Estimates for ideal, clean interfaces

With surrogate r2SCAN+rVV10, we obtain for beryllium(0001) on top of molybdenum dioxide ($\bar{1}$01) (remark: this method has passed no lab check, and failed one on pairs that react) a work of separation of 2.79 J/m^2.
Calculations on P6/mmm SrAg5(10-10) on Pnma Ir3Si4(100) with surrogate r2SCAN+rVV10 yield a work of separation of 2.1 J/m^2.
With surrogate r2SCAN+rVV10, we obtain for Pm-3m LuPd(100) on P6/mmm ZrB2(10-11) a work of separation of 2.99 J/m^2.
Calculations on I4/mmm dysprosium oxytelluride (101) on top of Cmc2$_1$ potassium triselenide (110) with surrogate r2SCAN+rVV10 yield a work of separation of 0.55 J/m^2.
Calculations on Pm$\bar{3}$n Mo$_3$Ge(111) on top of P6/mmm ytterbium disilicide (11$\bar{2}$0) with surrogate r2SCAN+rVV10 yield a work of separation of 3.56 J/m^2.
Calculations on P4/mbm Ta$_3$B$_2$(110) on top of I4$_1$/amd tungsten monoboride (001) with surrogate r2SCAN+rVV10 yield a work of separation of 5.43 J/m^2.
With surrogate r2SCAN+rVV10, we obtain for Pm-3m TmTl(111) on I4/mmm TaNi2(110) a work of separation of 2.98 J/m^2.
Calculations on Pm$\bar{3}$n V$_3$Sb(100) on top of Pm$\bar{3}$m LiTl(100) with surrogate r2SCAN+rVV10 yield a work of separation of 2.2 J/m^2.
Calculations on Pnma Nb2C(201) on I41/amd Mo2N(001) with surrogate r2SCAN+rVV10 yield a work of separation of 4.54 J/m^2.
With surrogate r2SCAN+rVV10, we obtain for P$\bar{3}$1c Ti$_3$O(0001) on top of Pm$\bar{3}$m HoTl(111) a work of separation of 3.1 J/m^2.
Calculations on P6$_3$/mmc erbium(10$\bar{1}$0) on top of Cmcm YGe$_3$(010) with surrogate r2SCAN+rVV10 yield a work of separation of 3.36 J/m^2.
Calculations on Pnma scandium aluminate (110) on top of R$\bar{3}$ magnesium titanate (0001) with surrogate r2SCAN+rVV10 yield a work of separation of 2.08 J/m^2.